ML-r2SCAN gives AlAs$_2$Ni (space group Cmcm) a predicted E$_g$ of 0.00 eV.
ML-r2SCAN gives BC$_2$Pr$_2$ (space group C2/m) (remark: 4f levels left out) a predicted E$_g$ of 0.00 eV.
ML-r2SCAN gives Bi$_2$CPPd$_2$Ti$_2$ (space group R3m) a predicted E$_g$ of 0.00 eV.
ML-r2SCAN+rVV10 predicts that Bi$_2$RuS$_6$Sr (space group P2$_1$2$_1$2$_1$) has a predicted E$_g$ of 0.63 eV.
ML-r2SCAN+rVV10 gives Ba$_2$GaS$_5$Sn (space group Cmc2$_1$) a predicted E$_g$ of 0.00 eV.
ML-r2SCAN+U predicts that F$_7$NiSrY (space group P1) has a predicted E$_g$ of 5.28 eV.
ML-r2SCAN predicts that InRhVO6 (space group P42nm) has a predicted E$_g$ of 0.00 eV.
ML-r2SCAN gives CoNi$_3$Si$_4$Sn$_5$Y (space group Ima2) a predicted E$_g$ of 0.00 eV.
ML-r2SCAN+rVV10 gives FeTiTe4 (space group P21/m) a predicted E$_g$ of 0.00 eV.
ML-r2SCAN+rVV10 predicts that HgKNaS$_2$ (space group I-4m2) has a predicted E$_g$ of 1.16 eV.
ML-r2SCAN gives C$_{11}$Cd$_8$V$_{16}$ (space group R-3m) a predicted E$_g$ of 0.00 eV.
ML-r2SCAN+rVV10 gives KCu2SiSe4 (space group I-42m) a predicted E$_g$ of 0.00 eV.
ML-r2SCAN+rVV10 predicts that Pt2SnVSe6 (space group P21/m) has a predicted E$_g$ of 0.00 eV.
ML-r2SCAN+rVV10 gives CsPSn (space group R-3) a predicted E$_g$ of 0.93 eV.
ML-r2SCAN+rVV10 predicts that ordered HgTe$_{0.8}$Se$_{0.2}$ (space group I-4) has a predicted E$_g$ of 0.00 eV.
ML-r2SCAN gives C$_3$Hf$_4$La$_6$N$_3$Pd$_4$ (space group P1) a predicted E$_g$ of 0.00 eV.
ML-r2SCAN gives CaGeO$_6$Y$_2$ (space group P2$_1$/c) a predicted E$_g$ of 5.16 eV.
ML-r2SCAN gives B$_{16}$Hg$_2$V$_9$ (space group R-3m) a predicted E$_g$ of 0.00 eV.
ML-r2SCAN predicts that La3Zr3Rh9Si2 (space group P-62m) has a predicted E$_g$ of 0.00 eV.
ML-r2SCAN+U predicts that CoO$_5$Pt$_2$Rh (space group P-4m2) has a predicted E$_g$ of 0.11 eV.
ML-r2SCAN predicts that Co$_3$NbNiRu (space group P6$_3$/mmc) has a predicted E$_g$ of 0.00 eV.
ML-r2SCAN predicts that Mo$_2$Ti$_3$V$_4$ (space group C2/m) has a predicted E$_g$ of 0.00 eV.
ML-r2SCAN+rVV10 predicts that As$_8$GeMg$_{11}$ (space group P-3m1) has a predicted E$_g$ of 0.84 eV.
ML-r2SCAN+rVV10 gives AlCs$_2$F$_5$HO (space group C2/m) a predicted E$_g$ of 5.42 eV.